Estimated by a model fitted to DFT

Q: What does estimated r2SCAN+rVV10 give for hexagonal Os (10-11) on a hexagonal Ho (10-11) substrate?
A: The work of separation is 4.3 J/m².

Q: What does estimated r2SCAN+rVV10 give for F-43m TbNiSb(110) on F-43m ScPtSb(110)?
A: The work of separation is 2.8 J/m².

Task: estimate the estimated r2SCAN+rVV10 result for P6/mmm YGa2(10-11) on P63mc InN(11-20) (remark: this method failed a lab check: work of separation).
Answer: work of separation 1.9 J/m²

Task: estimate the estimated r2SCAN+rVV10 result for cubic GdSb (100) on a cubic Nb3Al2C (100) substrate.
Answer: work of separation 2.5 J/m²